# Estimates from a network trained on simulations for real and hypothetical materials (not first-principles results)

crystal; theory; remark; effective work function [eV]
film of crystalline MoV on a-Al₂O₃; ML-r2SCAN; "a learned potential made the glass; this method failed a lab check"; 4.1
film of CoPt on a-HfSiO₄; ML-r2SCAN; "a learned potential made the glass; this method failed a lab check"; 5.1
film of crystalline Ir₃HfN₄ on a-Al₂O₃; ML-r2SCAN; "a learned potential made the glass; this method failed a lab check"; 4.9
film of NbSb on a-HfO₂; ML-r2SCAN; "a learned potential made the glass; this method failed a lab check"; 4.4
film of Pb₃Zn on a-ZrO₂, with 7 interfacial O atoms per nm²; ML-r2SCAN; "a learned potential made the glass; this method failed a lab check"; 4.8
film of crystalline WN on a-HfSiO₄; ML-r2SCAN; "a learned potential made the glass; this method failed a lab check"; 4.5
film of crystalline Nb₃Pt on a-Al₂O₃, with 7 interfacial O atoms per nm²; ML-r2SCAN; "a learned potential made the glass; this method failed a lab check"; 4.4
film of crystalline Mo₃HfN₄ on a-Al₂O₃; ML-r2SCAN; "a learned potential made the glass; this method failed a lab check"; 3.5
film of crystalline CuOs on a-HfO₂, with 4.5 interfacial O atoms per nm²; ML-r2SCAN; "a learned potential made the glass; this method failed a lab check"; 5.2
film of Sr₃Ru on a-ZrO₂; ML-r2SCAN; "a learned potential made the glass; this method failed a lab check"; 3.5
film of crystalline Ti₃MoN₄ on a-HfO₂; ML-r2SCAN; "a learned potential made the glass; this method failed a lab check"; 3.8
crystalline Nb3Ca on amorphous HfSiO4; ML-r2SCAN; "a learned potential made the glass; this method failed a lab check"; 3.7
VW on amorphous Al2O3 with 4.5 O/nm² between them; ML-r2SCAN; "a learned potential made the glass; this method failed a lab check"; 4.3
film of Pd₃In on a-SiO₂; ML-r2SCAN; "a learned potential made the glass; this method failed a lab check"; 4.5
film of largely disordered Sc₃Ir on a-ZrO₂; ML-r2SCAN; "a learned potential made the glass; this method failed a lab check"; 3.5
W3Al on amorphous Al2O3; ML-r2SCAN; "a learned potential made the glass; this method failed a lab check"; 3.9
film of Os₃Hf on a-Al₂O₃; ML-r2SCAN; "a learned potential made the glass; this method failed a lab check"; 4.1
film of Ca₃Si on a-HfO₂, with 2 interfacial O atoms per nm²; ML-r2SCAN; "a learned potential made the glass; this method failed a lab check"; 3.3
film of OsTi on a-Al₂O₃; ML-r2SCAN; "a learned potential made the glass; this method failed a lab check"; 3.9
crystalline MoC on amorphous Al2O3 with 4.5 O/nm² between them; ML-r2SCAN; "a learned potential made the glass; this method failed a lab check"; 4.5
film of CuSi on a-HfSiO₄; ML-r2SCAN; "a learned potential made the glass; this method failed a lab check"; 4.3
film of crystalline Ag₃Ta on a-ZrO₂; ML-r2SCAN; "a learned potential made the glass; this method failed a lab check"; 3.9
Ti3Ag on amorphous Al2O3; ML-r2SCAN; "a learned potential made the glass; this method failed a lab check"; 3.8
film of AlLu on a-Al₂O₃; ML-r2SCAN; "a learned potential made the glass; this method failed a lab check"; 3.5
film of crystalline MoTiN₂ on a-HfO₂, with 2 interfacial O atoms per nm²; ML-r2SCAN; "a learned potential made the glass; this method failed a lab check"; 4.6
film of largely disordered Tc₃Zr on a-SiO₂; ML-r2SCAN; "a learned potential made the glass; this method failed a lab check"; 4.0
film of Sc₃W on a-HfO₂; ML-r2SCAN; "a learned potential made the glass; this method failed a lab check"; 3.3
film of CaLa on a-HfO₂; ML-r2SCAN; "a learned potential made the glass; this method failed a lab check"; 3.2
film of WZr on a-ZrO₂; ML-r2SCAN; "a learned potential made the glass; this method failed a lab check"; 3.7
film of crystalline Mg₃Mo on a-Al₂O₃; ML-r2SCAN; "a learned potential made the glass; this method failed a lab check"; 3.4
film of crystalline Hf₃TaN₄ on a-ZrO₂; ML-r2SCAN; "a learned potential made the glass; this method failed a lab check"; 4.1
film of crystalline Mo₃HfN₄ on a-ZrO₂, with 2 interfacial O atoms per nm²; ML-r2SCAN; "a learned potential made the glass; this method failed a lab check"; 4.2